Surrogate-model predictions

According to surrogate HSE06, interstitial F next to interstitial N in Cu2O in Pn-3m has a binding energy of the complex for n-type limit, EF = Ec (energy released on pairing) of 0 eV.
According to ML-predicted HSE06, a defect pair of B replacing Ga and the Mn interstitial (B_Ga–Mn_i) in gallium monoarsenide has a binding energy of the complex for EF = Ev + Eg/2 (energy released on pairing) of 0.23 eV.